Rough figures, taken from calculations and perturbed at random.

For substitutional Ti on the Hf site complexed with interstitial N in m-hafnium(IV) oxide (remark: Ti_Hf–N_i can rearrange into a lower defect; N_i can rearrange into a lower defect), approximate HSE06 hybrid DFT gives the binding energy of the complex for neutral pair from neutral constituents (positive means attraction) as 0.90 eV.
For substitutional S on the As site complexed with an In monovacancy in CuAu-I ordered InGaAs₂ (P4̄m2, alloy with ordered site occupancy) (remark: v_In can rearrange into a lower defect), we find the approximate HSE06 hybrid DFT binding energy of the complex for neutral pair from neutral constituents (positive means attraction) to be 1.1 eV.
Checked the approximate HSE06 hybrid DFT binding energy of the complex for neutral pair from neutral constituents (positive means attraction) for antisite Si on the Hf sublattice complexed with substitutional Y on the Hf site in zircon-type hafnium(IV) silicate and got about 1.1 eV.
In the case of substitutional C on the N site complexed with an O monovacancy in sinoite (disilicon dinitride oxide), the binding energy of the complex for neutral pair from neutral constituents (positive means attraction) from approximate HSE06 hybrid DFT is 0.14 eV.
Here the binding energy of the complex for neutral pair from neutral constituents (positive means attraction) for substitutional C on the Al site complexed with an O monovacancy in alpha-aluminum(III) oxide (R3̄c) (remark: C_Al–v_O can rearrange into a lower defect) is given by approximate HSE06 hybrid DFT as 2.5 eV.
Going by approximate HSE06 hybrid DFT, the binding energy of the complex for neutral pair from neutral constituents (positive means attraction) for Y on Al's site next to a vacancy of O in alpha-Al2O3 (R-3c) should be 1.0 eV.
For F on O's site next to a vacancy of Sr in tetragonal SrTiO3 (I4/mcm) (remark: sensitive to the host's soft mode; the perfect host can distort, which the reference lacks; the host may rearrange around v_Sr(0)), the approximate HSE06 hybrid DFT binding energy of the complex for neutral pair from neutral constituents (positive means attraction) is 3.1 eV.
For substitutional In on the Hf site complexed with substitutional Zr on the Hf site in monoclinic hafnium(IV) oxide (P2₁/c), the binding energy of the complex for neutral pair from neutral constituents (positive means attraction) expected from approximate HSE06 hybrid DFT is about -0.08 eV.
The short answer is that the approximate HSE06 hybrid DFT binding energy of the complex for neutral pair from neutral constituents (positive means attraction) for substitutional Li on the Zn site complexed with interstitial F in indium gallium zinc oxide (P2/m, alloy with ordered site occupancy) (remark: Li_Zn–F_i(0) can rearrange into a lower defect; Li_Zn–F_i can rearrange into a lower defect; F_i can rearrange into a lower defect) is about 0.67 eV.
For substitutional B on the C site complexed with substitutional Ga on the Si site in 4H-carborundum, the binding energy of the complex for neutral pair from neutral constituents (positive means attraction) at the approximate HSE06 hybrid DFT level of theory is 1.4 eV.
In the approximate HSE06 hybrid DFT description of substitutional C on the S site complexed with substitutional Ta on the Mo site in 2H-moly disulfide (P6₃/mmc), the binding energy of the complex for neutral pair from neutral constituents (positive means attraction) is 0.3 eV.
At the approximate HSE06 hybrid DFT level, the binding energy of the complex for neutral pair from neutral constituents (positive means attraction) for a Si monovacancy complexed with interstitial H in 3C-carborundum (F4̄3m) (remark: v_Si–H_i can rearrange into a lower defect; v_Si can rearrange into a lower defect) is about 4.9 eV.
Approximate HSE06 hybrid DFT puts the binding energy of the complex for neutral pair from neutral constituents (positive means attraction) for substitutional Y on the Hf site complexed with substitutional Y on the Hf site in ferroelectric orthorhombic hafnium(IV) oxide at about 0.41 eV.
For a system consisting of substitutional Si on the Ge site complexed with substitutional Si on the Ge site in quartz-type germanium(IV) oxide, the approximate HSE06 hybrid DFT binding energy of the complex for neutral pair from neutral constituents (positive means attraction) is about -0.46 eV.
Property: binding energy of the complex for neutral pair from neutral constituents (positive means attraction); system: substitutional N on the O site complexed with interstitial Li in beta-gallium sesquioxide; approximate HSE06 hybrid DFT value: 2.0 eV.
The approximate HSE06 hybrid DFT functional places the binding energy of the complex for neutral pair from neutral constituents (positive means attraction) for substitutional Al on the Hf site complexed with substitutional F on the O site in hafnium zirconate (Pc, alloy with ordered site occupancy) at about 5.02 eV.
For substitutional Cl on the S site complexed with substitutional Ta on the W site in tungstenite (tungsten(IV) sulfide) (P6₃/mmc), the binding energy of the complex for neutral pair from neutral constituents (positive means attraction) expected from approximate HSE06 hybrid DFT is about 1.51 eV.
